Estimated by a model fitted to DFT

We ran ML-estimated HSE06 on Hf on Y's site next to interstitial Li in bixbyite Y2O3 and found that its charge-conserving binding energy for Hf_Y(0) + Li_i(-1) → Hf_Y–Li_i(-1) is 0.33 eV.

When a nearest-neighbor pair of a Zn_Ti substitution and Nb on the Ti site in anatase TiO2 is calculated with ML-predicted HSE06, the association energy for Nb_Ti(+1) + Zn_Ti(0) → Nb_Ti–Zn_Ti(+1) is 0.17 eV.

When As substituting for Ga paired with a P_As substitution in zinc-blende GaAs [F-43m] is calculated with estimated HSE06, the Fermi-level-dependent binding energy at the valence band's top is -0.12 eV.

When substitutional W on the In site with interstitial Mn as its nearest neighbour in bixbyite In2O3 is calculated with ML-HSE06, the binding energy (positive if they attract) (Fermi level at the conduction band's bottom) is 0.64 eV.

We ran estimated HSE06 on an extra H atom between lattice sites next to C at a site normally held by W in 2H-WSe2 and found that its binding energy, neutral complex from neutral partners is 1.9 eV.

We ran estimated HSE06 on a complex of a B_Sc substitution and a H_i interstitial in cubic Sc2O3 [Ia-3] and found that its energy released by the reaction B_Sc(+1) + H_i(+1) → B_Sc–H_i(+2) is 0.73 eV.

We ran surrogate HSE06 on a nearest-neighbor pair of a Te atom occupying an O site and substitutional Nb on the Al sublattice in α-Al2O3 and found that its binding energy (positive if they attract) (Nb_Al(+1) + Te_O(0) → Nb_Al–Te_O(+1)) is 0.72 eV.

We ran ML-HSE06 on the first-neighbour pair formed by the Mn interstitial and the P_Ga substitutional defect in β-Ga2O3 and found that its binding energy with the Fermi level at mid-gap is -1.04 eV.

We ran ML-estimated HSE06 on interstitial Fe next to interstitial Na in zinc-blende BAs and found that its complex binding energy for total charge +2 is -0.21 eV.

We ran ML-predicted HSE06 on La on Si's site next to Y on Si's site in hafnon (HfSiO4) and found that its binding energy for all-neutral constituents is 0.72 eV.

We ran estimated HSE06 on a Si_O substitution next to a Co_i interstitial in HfO2 [Pca21] and found that its association energy for Si_O(0) + Co_i(+1) → Si_O–Co_i(+1) is 1.33 eV.

When a Ta_B substitution beside a Be_B substitution in cubic BN is calculated with ML-HSE06, the association energy for Be_B(-1) + Ta_B(+2) → Be_B–Ta_B(+1) is 1.53 eV.